Machine-learning estimates for real and hypothetical materials (not calculations).

With ML-DD-RSH-CAM, we obtain for nitrogen on the tellurium site in monoclinic CuCdAlTe3 (space group Cm, monoclinic) (remark: further charges may be stable) a transition level above valence band (0/-1) of 0.03 eV.
Calculations on hexagonal Ho2Ni12Ge7(12-31) (space group P-6, hexagonal) with ML-r2SCAN yield a surface energy of 1.55 J/m².
With ML-r2SCAN+rVV10, we obtain for SnS monolayer supported on Zn(0001) a unrelaxed work of separation of 0.54 J/m².
Calculations on monoclinic Nd2Zn5Sb2O12 (space group P21/c, monoclinic) with ML-r2SCAN yield a bulk modulus of 126 GPa.
Calculations on cubic HfMg28Al2Zn6W (space group F-43m, cubic) with ML-r2SCAN yield an energy of formation of 0.04 eV per atom.
With ML-r2SCAN, we obtain for monoclinic MgAl2SiO6 (space group P21/c, monoclinic) a mean lattice thermal conductivity with one isotope of each element at 300 K by the Boltzmann equation in r2SCAN of 12.0 W/(m K).
With ML-HSE06, we obtain for tetragonal KCa2Ta3O10 (space group P4/mmm, tetragonal) an electronic permittivity of 3.62.
With ML-r2SCAN+rVV10, we obtain for melt-quenched amorphous In0.77W0.12Sn0.11Ox (remark: a learned potential made the glass) a Young's modulus of 101 GPa.
With ML-r2SCAN+rVV10, we obtain for a film of Pd(111) on HfO2(100) (polar orthorhombic hafnia structure) (remark: this method failed a lab check) a work of separation of 1.34 J/m².
Calculations on diffusion of interstitial boron in orthorhombic Mn2B3 (space group Cmcm, orthorhombic) (path: the easiest) with ML-r2SCAN on a learned potential's paths yield a migration barrier of 1.30 eV.
Calculations on tetragonal Pd4ZrInGe (space group P4/mmm, tetragonal) with ML-r2SCAN yield an energy of formation of -0.66 eV per atom.
Calculations on tetragonal ZnAlReO3N (space group P-4m2, tetragonal) with ML-r2SCAN yield a mean electron mass of 1.26 electron masses.